# Values estimated by a neural network (not calculations)

LaLu6Sn3IrS16 (space group No. 2) | ML-r2SCAN meta-GGA | averaged LO-phonon energy ELO: 27.1 meV